Surrogate-model predictions

Calculations on Fe at an interstitial site directly beside the Sb-on-Si substitution in 4H-SiC with ML-HSE06 yield a binding energy (attraction positive) for Sb_Si(+1) + Fe_i(0) → Sb_Si–Fe_i(+1) of 0.07 eV.
Calculations on a complex of one H atom in an interstitial position and Se at a site normally held by Te at nearest-neighbour separation in zinc-blende CdTe with ML-estimated HSE06 (remark: shallow levels aren't counted) yield a thermodynamic charge transition level (+1/-1) from the valence band of 1.37 eV.